Within ML-DFT (PBEsol), HfTa$_{5}$N$_{5}$ (C2/m) is found to have a phonon-limited resistivity at 300 K of 33 μΩ cm.
Within ML-r2SCAN meta-GGA, AlWZr (Pnma) is found to have a phonon-limited resistivity at 300 K of 48 μΩ cm.